Estimated by a model fitted to DFT

Formula & Case & Theory & E$_{bind}$ (neutral defects, isolated defects minus complex) [eV] \\
\hline
cubic O$_{3}$Y$_{2}$ & pair made of H at an interstitial site and S incorporated on the O sublattice & estimated HSE & 0.51 \\